Machine-learning estimates, not calculations

P-6m2 LiPd(10-10) on C2/m NbAs2(10-1) by ML-r²SCAN+rVV10 => work of separation per unit area 2.45 J m-2
TbAs (100) [Fm3̄m] grown on ZnCr₂O₄ (100) [Fd3̄m] by ML-r²SCAN+rVV10 (remark: this method failed a lab check: work of separation) => work of separation per unit area 1.97 J m-2